crystal	symmetry	case	theory	remark	result
monoclinic Cs<sub>2</sub>NbF<sub>7</sub>	C2/c	-	ML-r²SCAN	-	CBM effective mass 36 m_e
monoclinic ScAm(AsO<sub>4</sub>)<sub>2</sub>	C2/m	(112) surface	ML-r²SCAN	-	ionization potential 6.24 eV
amorphous P15Te85	-	-	ML-r²SCAN+rVV10	a learned potential made the glass	formation energy E<sub>f</sub> 0.16 eV/atom
amorphous Al<sub>2</sub>O<sub>3</sub>-doped Ta<sub>2</sub>O<sub>5</sub> (14 mol% Al<sub>2</sub>O<sub>3</sub>)	-	-	ML-r²SCAN+rVV10	a learned potential made the glass	formation energy E<sub>f</sub> -3.05 eV/atom
Pt-terminated PtCoO<sub>2</sub>(0001) with a Ti(0001) overlayer	-	-	ML-r²SCAN+rVV10	this method failed a lab check	work of separation 6.59 J/m2
hexagonal zirconium	P6<sub>3</sub>/mmc	dilute Al solute	ML-r²SCAN	-	E<sub>sol</sub> relative to the pure solute element -0.83 eV
monoclinic Cs<sub>2</sub>GeTe<sub>2</sub>S	C2/m	-	ML-r²SCAN	-	G 4.38 GPa
tetragonal AgCuCdGeSe<sub>4</sub>	I-4	indium at the cadmium position (In<sub>Cd</sub>)	ML-r²SCAN+rVV10 with HSE06 band edges	further charges may be stable	trap level E<sub>t</sub> − E<sub>v</sub> (+1/0) 0.79 eV
rhombohedral Li<sub>3</sub>TaSb<sub>2</sub>O<sub>9</sub>	R-3c	-	ML-r²SCAN	-	m<sub>h</sub> 2.77 m_e
hexagonal VWRu<sub>6</sub>	P-6m2	-	ML-r²SCAN	-	bare plasma frequency ω<sub>pl</sub> 5.22 eV
Cs6Mn3Br4Cl8F6	I4/mmm	(101) surface	an ML model of the study of adsorption in HSE06+D4 (starting from r²SCAN's structures)	-	CO adsorption energy (HSE06+D4) -0.32 eV
amorphous Ge4Te74Se22	-	-	ML-r²SCAN+rVV10	a learned potential made the glass	ρ 5.43 g/cm³
P63/mmc LaSeF(10-10) on F-43m SiC(110)	-	-	ML-r²SCAN+rVV10 with HSE06 band edges	-	valence band offset of LaSeF with respect to SiC -0.06 eV
amorphous Se<sub>55</sub>Si<sub>18</sub>Nb<sub>16</sub>S<sub>11</sub>	-	-	ML-r²SCAN	a learned potential made the glass	ε(0) 8.7
triclinic Rb<sub>3</sub>TaMo<sub>3</sub>W<sub>3</sub>SeO<sub>21</sub>	P-1	-	ML-HSE	-	estimated electronic band gap 3.08 eV
orthorhombic Mn<sub>2</sub>HfWO<sub>8</sub>	Cmmm	-	ML-r²SCAN+U	-	CBM effective mass 1.58 m_e